Estimates from a network trained on simulations for known or invented materials:

We ran ML-r2SCAN on amorphous Mn55P21Sc13Hg11 (remark: a learned potential made the glass) and found that its formation energy per atom (E_form) is -0.27 eV atom⁻¹.
We ran ML-r2SCAN on NaCa2TcN4(110) (space group Pmn21) and found that its ionization energy is 3.35 eV.
When Al4Ga3Bi4P5 (space group P21/c) is calculated with ML-r²SCAN+rVV10, the electron effective mass is 0.32 m0.
When Zn12SiSnSb4 (space group Cm) is calculated with ML-r2SCAN, the plasma frequency ωp is 2.33 eV.
We ran ML-r2SCAN on Al4TeRh6S (space group Pmma) (remark: without LO-TO splitting) and found that its ω_max(Γ) is 422 1/cm.
When Be hopping between interstitial positions in BeB2C4 (space group Cm) (path: the easiest) is calculated with ML-HSE06 on a learned potential's paths, the diffusion barrier is 0.66 eV.
When Sb2OS2(0001) (space group R-3m) (from the bulk band edges) is calculated with ML-HSE06, the ionization energy is 5.86 eV.
We ran ML-r2SCAN on a neutral Gd vacancy defect (VGd) in Gd2ReTe2Se5O5 (space group P4/n) (Gd-rich) and found that its defect formation enthalpy ΔHf is 10.19 eV.